{"compound": "Zr12V2In2GaAu2", "space_group": "P-3m1", "method": "ML-DFT (r2SCAN)", "lowest plasmon energy ħω_pl [eV]": 15.4}